A fitted model's guesses for materials that may not exist (not first-principles results).

ML-r2SCAN shifted to the HSE06 gap run on AuAlTe2 in P63/mmc, No. 194 finished: index of refraction for c-polarized light (589 nm) = 3.87
ML-HSE06 run on BaSrBe4N4 in P4/mbm finished: estimated lowest direct energy gap with spin–orbit effects = 2.45 eV
ML-r2SCAN+rVV10 run on TiSn2Se6 in P3m1 finished: magnetic moment per atom = 0.000 μB/atom
ML-r2SCAN run on Sr5Ti6Mn3Si3Ir3Ru3 in P4/nmm, No. 129 finished: interband part of Im ε(ω) at a photon energy of 1 eV = 20.8
ML-r2SCAN run on LaBi(BO3)2 in R-3, No. 148 finished: energy spacing of the two uppermost valence bands = 0.831 eV
ML-r2SCAN with HSE06 band edges run on Sr4CaO5 in I4/m, No. 87, F substitutional on O (F_O) (remark: further charges may be stable) finished: donor ionization energy (1+/0) = 0.00 eV
ML-r2SCAN run on Hf5AgSn3 in P63/mcm, No. 193 finished: product of bulk resistivity and mean free path (ρ_0λ) along the optimal axis = 11.0 ×10⁻¹⁶ Ω m²
ML-r2SCAN shifted to the HSE06 gap run on Pb3Ta4O13 in R3m, No. 160 finished: photon energy at which the direct absorption coefficient reaches 1 μm⁻¹ = 4.19 eV